Surrogate-model predictions

ML-predicted r²SCAN+rVV10 run on CoSi(100) deposited on CrSb(0001) finished: work of separation = 2.91 J/m²